# Approximate values from a learned model for real and hypothetical materials (not first-principles results)

We ran ML-r2SCAN with HSE06's shift on amorphous Sc39Ta33Al22Si6 oxide (remark: a learned potential made the glass; this method failed a lab check) and found that its estimated E_Tauc is 5.05 eV.
When amorphous niobium tantalum oxide (Ta/(Nb+Ta) = 0.43) is calculated with ML-r2SCAN with HSE06's shift (remark: a learned potential made the glass; this method failed a lab check), the estimated E_Tauc is 4.25 eV.
When a-YHfOx (Y:Hf = 72:28) is calculated with ML-r2SCAN with HSE06's shift (remark: a learned potential made the glass; this method failed a lab check), the estimated E_Tauc is 5.40 eV.
When a-Ge–Te–Se (65 at.% Ge, 16 at.% Te and 19 at.% Se) is calculated with ML-r2SCAN with HSE06's shift (remark: a learned potential made the glass; this method failed a lab check), the estimated E_Tauc is 0.41 eV.
When a-GeAsSe (atomic ratio Ge:As:Se = 20:20:60) is calculated with ML-r2SCAN with HSE06's shift (remark: a learned potential made the glass; this method failed a lab check), the estimated E_Tauc is 1.60 eV.
We ran ML-r2SCAN with HSE06's shift on a-AlBSiOx (Al:B:Si = 75:14:11) (remark: a learned potential made the glass; this method failed a lab check) and found that its estimated E_Tauc is 5.98 eV.
When amorphous Si56Al16P17Y11 oxide is calculated with ML-r2SCAN with HSE06's shift (remark: a learned potential made the glass; this method failed a lab check), the estimated E_Tauc is 6.89 eV.
We ran ML-r2SCAN with HSE06's shift on a-AlHfOx (Al:Hf = 72:28) (remark: a learned potential made the glass; this method failed a lab check) and found that its estimated E_Tauc is 5.89 eV.